Estimates from a network trained on simulations for known or invented materials (not first-principles results)

ML-r2SCAN with HSE06 band edges run on orthorhombic ZnAl2S4 (Cmc21, no. 36), Au substitutional on Zn (Au_Zn), in the growth limit that most favours this defect (remark: further charges may be stable) finished: midgap formation energy = 0.6 eV
ML-r²SCAN run on tetragonal ScFe4Ge6 (I-42m, no. 121) (remark: without LO-TO splitting) finished: highest-frequency Γ mode without LO–TO splitting = 353 cm⁻¹
ML-r²SCAN run on tetragonal Zn2PbSe4 (I-42m, no. 121) finished: shear modulus μ = 19 GPa
ML-r²SCAN run on orthorhombic Ca3Ti3Co2Sb7 (Cmmm, no. 65) finished: Drude plasma frequency = 2.3 eV
ML-r²SCAN run on orthorhombic La8Gd9Er3Si16 (Pna21, no. 33) finished: heat of formation = -0.8 eV per atom
ML-r²SCAN run on cubic Pt3CuBe4 (Im-3m, no. 229) finished: Drude plasma frequency = 7.1 eV
ML-r2SCAN+rVV10 run on trigonal ordered Cs2Rb4.5Na2.5InAg3Sb5 (P3, no. 143) finished: effective mass of electrons = 0.4 m_0
ML-r2SCAN+rVV10 run on rhombohedral As2S3 (R-3m, no. 166), (As_S + S_As) defect complex, charge: 0 finished: total energy change on exchanging the positions of two nearby atoms = 1.4 eV
ML-r²SCAN run on cubic HfP2O7 (Pa-3, no. 205), (110) surface plane finished: VBM depth below vacuum = 8.5 eV
ML-r2SCAN+rVV10 run on amorphous As45Ge30Te25 (remark: a learned potential made the glass) finished: E = 32 GPa
ML-r2SCANh run on rhombohedral SmBi3O6 (R3, no. 146) finished: ε(0) = 34
ML-r²SCAN run on rhombohedral NaAsF6 (R-3, no. 148), (14-50) surface plane, from the bulk band edges finished: VBM depth below vacuum = 10.6 eV